Estimated by a model fitted to DFT

R-3m SrCN2(01-12) on Cmcm Ta3N5(110) by ML-r2SCAN+rVV10 => work of separation 1.32 J/m²